Surrogate-model predictions

With estimated HSE, we obtain for substitutional tungsten on the gallium site adjacent to substitutional tin on the gallium site (W_Ga–Sn_Ga) in α-gallium mononitride (remark: shallow levels aren't counted) a transition level above valence band (+3/+2) of 1.38 eV.
Calculations on a silicon vacancy defect adjacent to substitutional chlorine on the silicon site (Vac_Si–Cl_Si) in 4H-carborundum with ML-predicted HSE (remark: shallow levels aren't counted) yield a transition level above valence band (-2/-3) of 3.08 eV.
With ML-predicted r²SCAN, we obtain for diffusion of the Be_Sc-Vac_Sc complex in scandium sesquioxide in Ia-3 (bixbyite, net charge -4) a migration barrier of 1.96 eV.
Calculations on the copper interstitial adjacent to substitutional bromine (Cu_i–Br_C) in cubic diamond (carbon) with ML-HSE yield a binding energy (positive if they attract) (Br_C(+1) + Cu_i(+1) → Br_C–Cu_i(+2)) of 0.37 eV.
With ML-estimated r²SCAN, we obtain for arsenic interstitial migration in aluminum(III) oxide in R-3c (corundum, triply positive) a migration barrier of 2.94 eV.
Calculations on substitutional selenium on the nitrogen site adjacent to substitutional sulfur on the nitrogen site (Se_N–S_N) in wurtzite aluminium nitride with ML-predicted HSE yield a binding energy (positive if they attract) (S_N(+1) + Se_N(+1) → S_N–Se_N(+2)) of -0.5 eV.
Calculations on an oxygen self-interstitial adjacent to substitutional beryllium on the hafnium site (O_i–Be_Hf) in hafnium zirconate in Pc (compositionally ordered alloy) with ML-estimated HSE (remark: shallow levels aren't counted) yield a transition level below conduction band (0/-2) of 3.77 eV.
Calculations on Cu on Mo's site next to N on S's site in 2H-MoS2 in P63/mmc with ML-predicted HSE yield a binding energy (positive if they attract) (between neutral defects) of 0.34 eV.